Estimates, from a fitted model

For each compound: ML-estimated elastic constant C11 [GPa]; ML-estimated Debye temperature [kelvins]; ML-estimated formation enthalpy [eV atom⁻¹]; ML-estimated highest Raman-active frequency [THz]; ML-estimated thermal conductivity [W/(cm K)]
Y0.76La0.24 = 62 200 -0.06 4.32 0.103
GeTaO = 304 376 -1.41 15.5 0.136
Cs2Hf0.99Re0.01Cl6 = 19.6 140 -2.32 9.59 0.0071
HfNiPt2 = 338 324 -0.94 5.83 0.127
Mo3Sb6.4Te0.6 = 185 284 -0.13 7.89 0.0378
BiMg = 61 159 -0.27 5.64 0.162
Ru0.75Pd0.25 = 453 469 0.03 7.48 0.76
Sc5Ni3 = 120 307 -0.43 7.69 0.0399